Machine-learning estimates, not calculations

wurtzite GaN in No. 186, Ca_Ga-Y_Ga | ML-hybrid DFT (HSE06) | binding energy E_b (isolated defects minus complex) for Ca_Ga (q = 0) + Y_Ga (q = 0) ⇌ (Ca_Ga-Y_Ga) (q = 0) -0.01 eV
4H-SiC in No. 186, V_C-mediated In_C diffusion, +1 charge state | ML-estimated hybrid DFT (HSE06) | migration barrier 6.57 eV
alpha-Al2O3 in No. 167, Fe_Al-Ta_Al | ML-estimated hybrid DFT (HSE06) (remark: shallow levels aren't counted) | transition level ε(-1/-2) measured from the VBM 7.28 eV
wurtzite ZnO, Sn_Zn-Li_i | ML-estimated hybrid DFT (HSE06) (remark: shallow levels aren't counted) | transition level ε(+3/+1) measured from the VBM 1.92 eV
zinc-blende SiGe in F-43m, interstitial C next to interstitial F, an ordered alloy | ML-predicted hybrid DFT (HSE06) | binding energy E_b (isolated defects minus complex) for C_i (q = 0) + F_i (q = -1) ⇌ (C_i-F_i) (q = -1) 0.88 eV
rock salt MgO in No. 225, diffusion of interstitial Cr, +2 charge state | estimated DFT (r2SCAN) | migration barrier 0.7 eV
anatase TiO2, Co_i-Ti_i | estimated hybrid DFT (HSE06) (remark: shallow levels aren't counted) | transition level ε(+6/+5) measured from the VBM 2.31 eV
sinoite (Si2N2O), Ti_Si-V_O | ML-hybrid DFT (HSE06) | binding energy E_b (isolated defects minus complex) for Fermi energy at mid-gap 0.85 eV
monoclinic ZrO2 in No. 14, Ga_Zr-In_Zr | estimated hybrid DFT (HSE06) | binding energy E_b (isolated defects minus complex) for neutral defects 1.36 eV
HfO2 in Pca21, P on O's site next to Sr on Hf's site | ML-predicted hybrid DFT (HSE06) (remark: shallow levels aren't counted) | transition level ε(+3/+1) measured from the VBM 2.47 eV
2H-AlN, Zn_Al-N_i | ML-predicted hybrid DFT (HSE06) | binding energy E_b (isolated defects minus complex) for Zn_Al (q = -1) + N_i (q = 0) ⇌ (Zn_Al-N_i) (q = -1) 0.32 eV
tetragonal SrTiO3 in I4/mcm, Ag on Sr's site next to Ga on Ti's site | ML-hybrid DFT (HSE06) (remark: shallow levels aren't counted) | transition level ε(-1/-2) measured from the VBM 0.76 eV
zinc-blende CdTe in F-43m, Be on Cd's site next to In on Cd's site | ML-hybrid DFT (HSE06) | binding energy E_b (isolated defects minus complex) for neutral defects 0.07 eV
tetragonal GeO2, Li_Ge-Be_i | ML-predicted hybrid DFT (HSE06) | binding energy E_b (isolated defects minus complex) for Li_Ge (q = 0) + Be_i (q = +2) ⇌ (Li_Ge-Be_i) (q = +2) 1.4 eV
β-Ga2O3, Cu_Ga-V_Ga | ML-estimated hybrid DFT (HSE06) | binding energy E_b (isolated defects minus complex) for Cu_Ga (q = +1) + V_Ga (q = +1) ⇌ (Cu_Ga-V_Ga) (q = +2) 0.76 eV
fcc Au in No. 225, V_Au-mediated Co_Au diffusion | ML-estimated DFT (r2SCAN) | migration barrier 0.66 eV
zinc blende GaAs, In_Ga-Si_As | surrogate hybrid DFT (HSE06) | binding energy E_b (isolated defects minus complex) for Fermi energy at the conduction band edge -0.04 eV
hexagonal La2O3, C_La-N_O | ML-estimated hybrid DFT (HSE06) (remark: shallow levels aren't counted) | transition level ε(0/-2) measured from the VBM 4.1 eV
diamond-cubic Si in No. 227, diffusion of interstitial Ga, +3 charge state | ML-estimated hybrid DFT (HSE06) | migration barrier 1.06 eV
rock salt ZrN in No. 225, V_N-mediated Na_N diffusion | ML-DFT (r2SCAN) | migration barrier 3.5 eV
cubic diamond (C), Cl_C-W_C | estimated hybrid DFT (HSE06) | binding energy E_b (isolated defects minus complex) for Cl_C (q = +1) + W_C (q = 0) ⇌ (Cl_C-W_C) (q = +1) 3.27 eV
diamond-cubic Ge in Fd-3m, C on Ge's site next to Pt on Ge's site | estimated hybrid DFT (HSE06) (remark: shallow levels aren't counted) | acceptor ionization energy (0/-1) 0.49 eV
Cu2O in No. 224, La_Cu-W_Cu | estimated hybrid DFT (HSE06) | binding energy E_b (isolated defects minus complex) for La_Cu (q = 0) + W_Cu (q = 0) ⇌ (La_Cu-W_Cu) (q = 0) 0.55 eV
zinc-blende ZnS, B on Zn's site next to Sn on Zn's site | ML-hybrid DFT (HSE06) (remark: shallow levels aren't counted) | transition level ε(+3/+1) measured down from the CBM 1.93 eV
Y2O3 in Ia-3, N migration by the interstitial mechanism, bixbyite, charge +3 | ML-predicted DFT (r2SCAN) | migration barrier 0.97 eV
2H-MoS2 in P63/mmc, Zr on Mo's site next to interstitial H | estimated hybrid DFT (HSE06) | binding energy E_b (isolated defects minus complex) for Fermi energy at the conduction band edge 0.34 eV
zinc blende InP in No. 216, O_P-V_P | ML-predicted hybrid DFT (HSE06) | binding energy E_b (isolated defects minus complex) for Fermi energy at the conduction band edge 0.63 eV
cubic Sc2O3 in Ia-3, C on O's site next to Zr on Sc's site | ML-hybrid DFT (HSE06) | binding energy E_b (isolated defects minus complex) for C_O (q = +1) + Zr_Sc (q = +1) ⇌ (C_O-Zr_Sc) (q = +2) 0.02 eV
α-quartz SiO2 in No. 154, Lu_Si-S_O | surrogate hybrid DFT (HSE06) (remark: shallow levels aren't counted) | acceptor ionization energy (0/-1) 3.46 eV
zinc blende GaSb in No. 216, V_Ga-mediated Lu_Ga diffusion, +3 charge state | estimated hybrid DFT (HSE06) | migration barrier 1.92 eV
ordered Hf0.5Zr0.5O2 in No. 7, Fe_Hf-La_Hf, alloy with ordered site occupancy | ML-estimated hybrid DFT (HSE06) | binding energy E_b (isolated defects minus complex) for Fe_Hf (q = 0) + La_Hf (q = -1) ⇌ (Fe_Hf-La_Hf) (q = -1) 0.4 eV
beta-Si3N4 in No. 176, Be_Si-N_i | ML-hybrid DFT (HSE06) | binding energy E_b (isolated defects minus complex) for Be_Si (q = -2) + N_i (q = 0) ⇌ (Be_Si-N_i) (q = -2) 0.77 eV